Provenance: each value below was estimated by a machine-learned model emulating the named method, and none was calculated or measured. Some random noise has been added.

With estimated r2SCAN meta-GGA, the dopant segregation energy (positive if the dopant prefers the semiconductor interior to every interface site) for an interstitial tantalum atom at the interface between HfAl₃ and Ge(110) (remark: an idealized interface) is -3.0 eV.
Checked the estimated HSE06 hybrid DFT stepwise interstitial binding energy for a single In2V defect in Si (silicon) with an extra palladium atom between lattice sites attached (remark: all defects neutral) and got 2.18 eV.
Density functional theory with estimated HSE06 hybrid DFT puts the interstitial binding energy (relative to the existing neutral cluster and a distant neutral interstitial, positive if bound) for a complex of one vacancy and one In on adjoining lattice sites in diamond-cubic Ge (Fd-3m) after capturing the Ta_i defect at 2.63 eV.
Estimated HSE06 hybrid DFT predicts the interstitial trapping energy (energy before capture minus energy after, neutral charge states throughout) for the vacancy-centred Te2V cluster in diamond-cubic Ge (Fd-3m) with the Pd_i defect attached to be 2.3 eV.
The estimated r2SCAN meta-GGA functional places the segregation energy (final minus initial energy as the dopant leaves the semiconductor interior for the best interface site) for substitutional gallium on the Si site at the SiGe(110) face beneath a layer of Nb₃Ge (remark: an idealized interface) at -0.3 eV.
For Ba on Si's site next to interstitial Zr in diamond cubic Si (Fd-3m), we find the estimated HSE06 hybrid DFT binding energy (positive if they attract) (between neutral defects) to be 2.7 eV.
The value we adopt for the estimated HSE06 hybrid DFT association energy for neutral pair from neutral constituents (positive means attraction) of Pt on Ge's site next to interstitial Zr in zinc-blende SiGe (F-43m, an ordered alloy) is 2.2 eV.
Question: For Ta on Ti's site next to W on Sr's site in tetragonal SrTiO3 (I4/mcm), what is the Eb for neutral pair from neutral constituents (isolated defects minus complex) in estimated HSE06 hybrid DFT? Answer: 0.2 eV.
The estimated r²SCAN+rVV10 film-substrate work of separation (including relaxation, with the impurity remaining on the surface where it is more stable) for In(101) on β-YF3-structured YF₃(111) with magnesium impurities at 1.3e15 cm⁻² between them (remark: this method failed a lab check: a work of adhesion's change between two substrates) is about 0.9 J m⁻².
The E_bind (neutral pair from neutral constituents, isolated defects minus complex) that estimated HSE06 hybrid DFT assigns to the Bi-Ni pair (Bi_{Ge}–Ni_{i}) in diamond-cubic Ge (Fd-3m) is 0.1 eV.
Based on estimated HSE06 hybrid DFT, the binding energy Eb for neutral defects (positive means attraction) for Mg on the Ge site adjacent to Sb on the Ge site in zinc-blende Si0.5Ge0.5 (ordered alloy structure) is estimated at 1.4 eV.
Next is the C_Si substitutional defect sitting between the amorphous AlO₁.₂₉N₀.₁₄ film and the Si(001) surface (remark: an idealized interface; a learned potential made the glass), where estimated r2SCAN meta-GGA puts the segregation energy (minimum dopant energy over interface sites minus its energy within the semiconductor) at -0.1 eV.
Modelling In on Ga's site next to interstitial Hf in β-Ga2O3 (C2/m) with estimated HSE06 hybrid DFT, one finds that the association energy for neutral defects (energy cost of separating the pair) is 0.32 eV.
For the binding energy of the complex (positive if bound) for neutral defects for a W interstitial adjacent to Nb at the Ga position in cubic gallium arsenide, the estimated HSE06 hybrid DFT value is 1.6 eV.
